According to ML-HSE06 with spin-orbit coupling, CuMg2BSe4 [I-4, no. 82] has a predicted bandgap of 2.82 eV.